# Learned estimates of DFT results for known or invented materials (not calculations)

We ran ML-HSE06 hybrid DFT on a (102)-oriented surface of orthorhombic HfTiSiO6 (P21212) (from the bulk band edges) and found that its valence band maximum below the vacuum level is 8.73 eV.

We ran ML-HSE06 hybrid DFT on a (110)-oriented surface of tetragonal Rb2PaI5Cl (I4mm) (from the bulk band edges) and found that its valence band maximum below the vacuum level is 5.86 eV.

We ran ML-r²SCAN+rVV10 on a (0001)-oriented surface of trigonal SrBr2 (strontium dibromide) (P-3m1) (from the bulk band edges) and found that its valence band maximum below the vacuum level is 7.73 eV.

When a (100)-oriented surface of monoclinic La6Y4Cd2Sn3Se20 (C2/m) (from the bulk band edges) is calculated with ML-r²SCAN+rVV10, the valence band maximum below the vacuum level is 4.80 eV.

We ran ML-HSE06 hybrid DFT on a (100)-oriented surface of spinel Y2MgTe4 (from the bulk band edges) and found that its valence band maximum below the vacuum level is 5.87 eV.

We ran ML-r²SCAN+rVV10 on a (111)-oriented surface of triclinic BaNa4LuAl4Sb7 (P-1) (from the bulk band edges) and found that its valence band maximum below the vacuum level is 3.79 eV.

We ran ML-HSE06 hybrid DFT on the (31-4) surface of LaMoS4 (C2/c) (from the bulk band edges) and found that its valence band maximum below the vacuum level is 5.73 eV.

We ran ML-r²SCAN+rVV10 on a (100)-oriented surface of cubic InSb (indium monoantimonide) (F-43m) (from the bulk band edges) and found that its valence band maximum below the vacuum level is 4.51 eV.

When a (10-10)-oriented surface of hexagonal Li5PS (P63/mmc) (from the bulk band edges) is calculated with ML-HSE06 hybrid DFT, the valence band maximum below the vacuum level is 3.45 eV.

When a (100)-oriented surface of monoclinic Ra3Si4P6 (P21/m) (from the bulk band edges) is calculated with ML-r2SCAN meta-GGA, the valence band maximum below the vacuum level is 3.25 eV.

When a (210)-oriented surface of cubic RhInS (P213) (from the bulk band edges) is calculated with ML-HSE06 hybrid DFT, the valence band maximum below the vacuum level is 5.07 eV.

When a (11-1)-oriented surface of monoclinic MgBe2Te3 (Cc) (from the bulk band edges) is calculated with ML-HSE06 hybrid DFT, the valence band maximum below the vacuum level is 5.86 eV.

We ran ML-HSE06 hybrid DFT on a (112)-oriented surface of schiavinatoite (NbBO4) (from the bulk band edges) and found that its valence band maximum below the vacuum level is 8.85 eV.

We ran ML-r2SCAN meta-GGA on the (021) surface of YAgTe2 (Cm) (from the bulk band edges) and found that its valence band maximum below the vacuum level is 5.12 eV.

We ran ML-HSE06 hybrid DFT on a (11-20)-oriented surface of trigonal SrSiWO6 (P312) (from the bulk band edges) and found that its valence band maximum below the vacuum level is 8.68 eV.

We ran ML-r2SCAN meta-GGA on a (0001)-oriented surface of trigonal BaSr2ZnSi2O8 (P-3m1) (from the bulk band edges) and found that its valence band maximum below the vacuum level is 5.39 eV.